Within ML-HSE06 + spin-orbit coupling, the InxGa1−xAs (x = 0.125)–InxAl1−xAs (x = 0.3125) heterointerface (substrate: GaSb(001)) (remark: this method failed a lab check) is found to have a hole barrier from the first layer into the second of 0.4 eV.
the InxGa1−xAs (x = 0.75)–GaAs heterointerface (substrate: GaP(110)) was studied in ML-HSE06 + spin-orbit coupling (remark: this method failed a lab check), where its hole barrier from the first layer into the second equals 0.3 eV.
the AlAs–HgxCd1−xS (x = 0.1875) heterointerface (substrate: GaAs(001)) was studied in ML-HSE06 + spin-orbit coupling (remark: this method failed a lab check), where its hole barrier from the first layer into the second equals 0.7 eV.
Within ML-HSE06 + spin-orbit coupling, the In0.75Al0.1875Ga0.0625As0.5P0.5–AlAs1−xSbx (x = 0.875) heterointerface (substrate: InAs(110)) (remark: this method failed a lab check) is found to have a hole barrier from the first layer into the second of -0.3 eV.
Within ML-HSE06 + spin-orbit coupling, the AlxGa1−xN (x = 0.25)–InxAl1−xN (x = 0.0625) heterointerface (substrate: GaN(0001)) (remark: this method failed a lab check) is found to have a hole barrier from the first layer into the second of 0.3 eV.
Within ML-HSE06 + spin-orbit coupling, Si0.15625Ge0.84375/Si0.9375Ge0.0625 on Si0.5Ge0.5(001) (remark: this method failed a lab check) is found to have a hole barrier from the first layer into the second of 0.6 eV.
GaAs0.5625Sb0.4375/GaAs on InP(001) was studied in ML-HSE06 + spin-orbit coupling (remark: this method failed a lab check), where its hole barrier from the first layer into the second equals 0.2 eV.
the InxGa1−xP (x = 0.4375)–GaAs1−xPx (x = 0.875) heterointerface (substrate: GaP(001)) was studied in ML-HSE06 + spin-orbit coupling (remark: this method failed a lab check), where its hole barrier from the first layer into the second equals 0.1 eV.
Within ML-HSE06 + spin-orbit coupling, the GaAs–Si1−xGex (x = 0.375) heterointerface (substrate: Si(001)) (remark: this method failed a lab check) is found to have a hole barrier from the first layer into the second of 0.1 eV.
Within ML-HSE06 + spin-orbit coupling, the AlxGa1−xAs (x = 0.1875)–InxGa1−xAs (x = 0.25) heterointerface (substrate: GaAs(001)) (remark: this method failed a lab check) is found to have a hole barrier from the first layer into the second of -0.2 eV.
In0.25Ga0.75As0.25Sb0.75/Al0.1875Ga0.8125Sb on GaSb(001) was studied in ML-HSE06 + spin-orbit coupling (remark: this method failed a lab check), where its hole barrier from the first layer into the second equals 0.0 eV.
Within ML-HSE06 + spin-orbit coupling, ZnTe/Hg0.5625Mg0.4375Te on In0.55Ga0.45As(001) (remark: this method failed a lab check) is found to have a hole barrier from the first layer into the second of -0.2 eV.
Within ML-HSE06 + spin-orbit coupling, Cd0.75Mg0.25Te/InSb on InSb(110) (remark: this method failed a lab check) is found to have a hole barrier from the first layer into the second of -0.9 eV.
Within ML-HSE06 + spin-orbit coupling, the ZnS0.3125Se0.1875Te0.5–In0.1875Al0.8125As0.5625Sb0.4375 heterointerface (substrate: GaAs(001)) (remark: this method failed a lab check) is found to have a hole barrier from the first layer into the second of -0.7 eV.
the InAs1−xPx (x = 0.75)–In0.625Ga0.375As0.5Sb0.5 heterointerface (substrate: InP(110)) was studied in ML-HSE06 + spin-orbit coupling (remark: this method failed a lab check), where its hole barrier from the first layer into the second equals -0.9 eV.
the In0.5625Al0.4375As0.25P0.75–AlxGa1−xAs (x = 0.1875) heterointerface (substrate: GaP(110)) was studied in ML-HSE06 + spin-orbit coupling (remark: this method failed a lab check), where its hole barrier from the first layer into the second equals -0.4 eV.
MgS/Al0.6875Ga0.3125As on In0.75Al0.25P(001) was studied in ML-HSE06 + spin-orbit coupling (remark: this method failed a lab check), where its hole barrier from the first layer into the second equals -2.2 eV.
the InP–In0.625Al0.1875Ga0.1875As0.125Sb0.875 heterointerface (substrate: InAs0.025P0.975(110)) was studied in ML-HSE06 + spin-orbit coupling (remark: this method failed a lab check), where its hole barrier from the first layer into the second equals -1.4 eV.
Within ML-HSE06 + spin-orbit coupling, the InxGa1−xAs (x = 0.75)–AlAs1−xSbx (x = 0.0625) heterointerface (substrate: In0.3125Al0.25Ga0.4375As(110)) (remark: this method failed a lab check) is found to have a hole barrier from the first layer into the second of 0.6 eV.
the Si1−xGex (x = 0.875)–Si1−xGex (x = 0.4375) heterointerface (substrate: Ge(001)) was studied in ML-HSE06 + spin-orbit coupling (remark: this method failed a lab check), where its hole barrier from the first layer into the second equals 0.2 eV.
Zn0.5625Cd0.4375Se/Zn0.4375Cd0.1875Mg0.375S0.375Se0.625 on InP(110) was studied in ML-HSE06 + spin-orbit coupling (remark: this method failed a lab check), where its hole barrier from the first layer into the second equals 0.4 eV.
Within ML-HSE06 + spin-orbit coupling, the GaAs–In0.375Al0.625As0.75P0.25 heterointerface (substrate: InP(110)) (remark: this method failed a lab check) is found to have a hole barrier from the first layer into the second of 0.5 eV.
the InxGa1−xAs (x = 0.375)–AlxGa1−xSb (x = 0.625) heterointerface (substrate: InP(001)) was studied in ML-HSE06 + spin-orbit coupling (remark: this method failed a lab check), where its hole barrier from the first layer into the second equals -0.5 eV.
Within ML-HSE06 + spin-orbit coupling, Al0.8125Ga0.1875As/GaAs on GaP(001) (remark: this method failed a lab check) is found to have a hole barrier from the first layer into the second of -0.5 eV.
the ZnS1−xTex (x = 0.5)–In0.5625Ga0.4375As0.5625Sb0.4375 heterointerface (substrate: Zn0.375Cd0.25Mg0.375Se(001)) was studied in ML-HSE06 + spin-orbit coupling (remark: this method failed a lab check), where its hole barrier from the first layer into the second equals -1.0 eV.
Within ML-HSE06 + spin-orbit coupling, the In0.125Al0.5625Ga0.3125N–In0.0625Al0.375Ga0.5625N heterointerface (substrate: Mg0.125Zn0.875O(0001)) (remark: this method failed a lab check) is found to have a hole barrier from the first layer into the second of -0.1 eV.
Within ML-HSE06 + spin-orbit coupling, ZnSe0.4375Te0.5625/Cd0.4375Mg0.5625S on InP(110) (remark: this method failed a lab check) is found to have a hole barrier from the first layer into the second of 1.6 eV.
Within ML-HSE06 + spin-orbit coupling, the AlxGa1−xAs (x = 0.75)–GaAs1−xPx (x = 0.5625) heterointerface (substrate: GaAs(001)) (remark: this method failed a lab check) is found to have a hole barrier from the first layer into the second of -0.3 eV.
Within ML-HSE06 + spin-orbit coupling, the AlxGa1−xN (x = 0.3125)–InxGa1−xN (x = 0.25) heterointerface (substrate: GaN(0001)) (remark: this method failed a lab check) is found to have a hole barrier from the first layer into the second of -0.5 eV.
the GaAs1−xSbx (x = 0.4375)–InP heterointerface (substrate: GaAs(001)) was studied in ML-HSE06 + spin-orbit coupling (remark: this method failed a lab check), where its hole barrier from the first layer into the second equals 0.9 eV.
Within ML-HSE06 + spin-orbit coupling, the Ge–Si1−xGex (x = 0.71875) heterointerface (substrate: GaAs(110)) (remark: this method failed a lab check) is found to have a hole barrier from the first layer into the second of 0.2 eV.
Within ML-HSE06 + spin-orbit coupling, the In0.125Al0.875As0.5Sb0.5–Ge heterointerface (substrate: Ge(110)) (remark: this method failed a lab check) is found to have a hole barrier from the first layer into the second of -0.3 eV.